Approximate values from a learned model for materials that may not exist.

Calculations on LaIrAl$_5$ (space group P4/mmm, tetragonal) with ML-r2SCAN meta-GGA yield a CIELAB lightness of 76.7. Calculations on ReZrN$_2$ (space group Fd$\bar{3}$m, cubic) with ML-r2SCAN meta-GGA yield a CIELAB lightness of 79.4. Calculations on La6As2S3Mo (space group C2/m) with ML-r2SCAN+rVV10 yield a CIELAB lightness of 61.8. Calculations on LaYPd$_2$Ge$_2$ (space group P$\bar{3}$m1, trigonal) with ML-r2SCAN meta-GGA yield a CIELAB lightness of 71.3. Calculations on Ru$_3$Au$_5$ (space group P3m1, trigonal) with ML-r2SCAN meta-GGA yield a CIELAB lightness of 86.8. Calculations on CaAu$_3$Ga$_2$ (space group P6$_3$/mmc, hexagonal) with ML-r2SCAN meta-GGA yield a CIELAB lightness of 85.4. Calculations on AlMgCu (space group P$\bar{6}$2m, hexagonal) with ML-r2SCAN meta-GGA yield a CIELAB lightness of 89.3. Calculations on Mg$_4$CrPd$_{15}$ (space group P4/mmm, tetragonal) with ML-r2SCAN meta-GGA yield a CIELAB lightness of 82.4. Calculations on K2Cr13Ni13 (space group Pmm2) with ML-r2SCAN meta-GGA yield a CIELAB lightness of 78.3. Calculations on Mg$_8$CrGa$_8$Fe$_7$ (space group P4/nmm, tetragonal) with ML-r2SCAN meta-GGA yield a CIELAB lightness of 80.5. With ML-r2SCAN meta-GGA, we obtain for RhPdAuBi (space group F$\bar{4}$3m, cubic) a CIELAB lightness of 77.8. Calculations on CaY2Pt2 (space group P4/mbm) with ML-r2SCAN meta-GGA yield a CIELAB lightness of 77.0. Calculations on V$_2$InN (space group Cmcm, orthorhombic) with ML-r2SCAN meta-GGA yield a CIELAB lightness of 78.4. Calculations on Zr2N (space group I41/amd) with ML-r2SCAN meta-GGA yield a CIELAB lightness of 77.7. Calculations on SrRhAl$_9$ (space group P6$_3$/mmc, hexagonal) with ML-r2SCAN meta-GGA yield a CIELAB lightness of 84.7. With ML-r2SCAN meta-GGA, we obtain for MnAg$_2$Si$_2$ (space group P4/nmm, tetragonal) a CIELAB lightness of 79.5. With ML-r2SCAN meta-GGA, we obtain for Pd3CuGa2 (space group P-3m1) a CIELAB lightness of 77.6. With ML-r2SCAN meta-GGA, we obtain for Ca$_5$YMgAl$_4$Cu$_2$ (space group Fmm2, orthorhombic) a CIELAB lightness of 82.2. Calculations on SrZnAl11 (space group C2/m) with ML-r2SCAN meta-GGA yield a CIELAB lightness of 93.4. Calculations on VNi$_6$B$_2$MoPt$_3$ (space group Cmcm, orthorhombic) with ML-r2SCAN meta-GGA yield a CIELAB lightness of 84.1. Calculations on Sc$_6$Mn$_2$Al$_5$Pt$_{11}$ (space group P$\bar{4}$2$_1$m, tetragonal) with ML-r2SCAN meta-GGA yield a CIELAB lightness of 76.5. With ML-r2SCAN meta-GGA, we obtain for La$_2$YN (space group Cmcm, orthorhombic) a CIELAB lightness of 77.9. With ML-r2SCAN meta-GGA, we obtain for MgRh2Ga (space group P4/mmm) a CIELAB lightness of 76.9. Calculations on V$_3$RhIr$_2$GaAl$_2$ (space group Amm2, orthorhombic) with ML-r2SCAN meta-GGA yield a CIELAB lightness of 79.5.